1. Hf2Nb5B5 (P-1), neutral B vacancy, B-rich: ML-r2SCAN E_f 3.08 eV
2. amorphous Ge32Sb25Te43: ML-r²SCAN+D3 (remark: a learned potential made the glass) estimated Eg (without band tails) 0.93 eV
3. triclinic SrAs₂S₂O₄F₁₂ (P1̄): ML-r²SCAN+U+rVV10 and HSE06 optical permittivity ε_opt 2.14
4. amorphous SiO2/HfO2 with an oxide layer of 75% Pa and 25% Nb: ML-r2SCAN (remark: a learned potential made the glass; this method failed a lab check; the HfO2 is largely crystalline) Vt shift -0.199 V
5. amorphous SiO2/HfO2 with an oxide layer of 75% Ta and 25% Y: ML-r2SCAN (remark: a learned potential made the glass; this method failed a lab check; the HfO2 is largely crystalline) Vt shift -0.167 V
6. ZnS (F-43m), V on Zn's site: ML-HSE06 (remark: further charges may be stable) trap level Et − Ev (1+/0) 1.87 eV
7. Al (111) on a KCl (001) substrate: ML-r²SCAN+rVV10 with HSE06 band edges Schottky barrier height for electrons 2.68 eV
8. Y₂₁Zr₁₁.₄Hf₄.₄O₆₃.₂ glass: ML-r²SCAN+rVV10 (remark: a learned potential made the glass) volumetric mass density 5.80 g/cc
9. rhombohedral Li₂Cd₃O₄ (lithium cadmium oxide) (R3̄m): ML-r2SCAN hole effective mass 1.46 m_0
10. monoclinic ScNbO₄ (scandium niobium oxide) (P2/c), Pr(Sc) center: an ML model of the study of a defect (r²SCAN, against HSE06's band edges) (remark: further charges may be stable) defect formation energy at mid-gap under the most favorable growth conditions 1.13 eV
11. Nb9Ga4Cu8 (Cmcm): ML-r²SCAN+rVV10 modulus of rigidity 72 GPa
12. Si₂₉.₄Sr₁₇.₃O₈N₄₅.₄ glass: ML-r²SCAN+rVV10 (remark: a learned potential made the glass) Young's modulus 120 GPa
13. Ga₀.₂₅In₀.₇₅Sb–Ga₀.₄₃₇₅In₀.₅₆₂₅Sb heterointerface on a (001) In₀.₀₆₂₅Al₀.₉₃₇₅Sb substrate: ML-HSE06 with spin–orbit coupling (remark: this method failed a lab check) CBO (In₀.₅₆₂₅Ga₀.₄₃₇₅Sb − In₀.₇₅Ga₀.₂₅Sb) 0.03 eV
14. P-3m1 MgCl2(0001) on Pnnm RuAs2(010): ML-r²SCAN+rVV10 with HSE06 band edges VBO (MgCl₂ − RuAs₂) -3.33 eV
15. GaN (0001̄) with a Ti₃Pt₅ overlayer: ML-r²SCAN with HSE06 band edges (remark: this method failed a lab check) Schottky barrier height for electrons 1.12 eV
16. Ba₀.₅Sr₀.₅Zr₀.₅Ti₀.₅O₃–BaZrO₃ heterointerface on a (001) Sr₀.₅Pb₀.₅SnO₃ substrate: an ML model of a dielectric-dependent hybrid with spin–orbit coupling (remark: this method failed a lab check) VBO (Ba₀.₅Sr₀.₅Zr₀.₅Ti₀.₅O₃ − BaZrO₃) 0.26 eV
17. monoclinic Tb₇GdPS₁₅ (P2₁/c), at 300 kelvin: ML-r2SCAN lattice thermal conductivity without isotope scattering 1.60 W/m-K
18. hexagonal Dy-Y-Ru-Ir compound DyY₂Ru₂Ir (P6₃/mmc): ML-r2SCAN bulk resistivity at room temperature 41.1 μΩ-cm
19. rhombohedral Na₄SeO₅ (R3c), (022̄1) slab: ML-r²SCAN+rVV10 VBM depth below vacuum 4.29 eV
20. monoclinic Al₂SiS₅ (C2/m): ML-r2SCAN hole effective mass 1.58 m_0
21. tetragonal Mn-Fe-Co compound MnFeCo₂ (P4/mmm), Fe_Co + Co_Fe antisite pair, charge: 0: ML-r2SCAN ΔE for site exchange of a nearby atom pair 0.15 eV
22. orthorhombic Zr₅PS₄ (Immm): ML-r2SCAN modulus of rigidity 55 GPa
23. GdYRh2Ga (Imm2), (101) surface: ML-r2SCAN workfunction 3.10 eV
24. monoclinic Na₅VO₄F (Cc): ML-r²SCAN+U hole effective mass 26.9 m_0
25. R-3c Zr3O(0001) on C2/c GdNbO4(110), fit 2: ML-r²SCAN+rVV10 with HSE06 band edges (remark: this method failed a lab check; 4f levels left out) Schottky barrier height for electrons 0.80 eV
26. Co (0001)–ML HfSe₂ interface: ML-r²SCAN+rVV10 with HSE06 band edges (remark: this method failed a lab check) Schottky barrier height for electrons 0.20 eV
27. Pt3Sn(111) on Si-ended RuSi(111) (caesium chloride structure): ML-r²SCAN+rVV10 (remark: this method failed a lab check) work of separation 3.08 J/m^2
28. cubic SrFe₃N₄ (strontium iron nitride) (Pm3̄): ML-r2SCAN modulus of rigidity 47.7 GPa
29. amorphous As26Sb19Se42S13: ML-r²SCAN+D3 (remark: a learned potential made the glass) energy of formation (E_form) -0.09 eV per atom
30. hexagonal La₂Zn₃P₄ (lanthanum zinc phosphide) (P6₃/mmc), Va(La) center, optimal growth conditions for forming the defect: ML-r²SCAN+rVV10 with HSE06 band edges (remark: further charges may be stable) formation energy (EF = Eg/2) 2.30 eV
31. trigonal CoTe₂RuSe₂ (P3̄c1), (011̄1) slab: ML-r²SCAN+rVV10 surface energy per unit area 0.72 J/m^2
32. monoclinic Sr₆Cr₆Ga₂Si₃S₂₁ (P2₁/m), at 300 kelvin: ML-r2SCAN lattice thermal conductivity without isotope scattering 1.09 W/m-K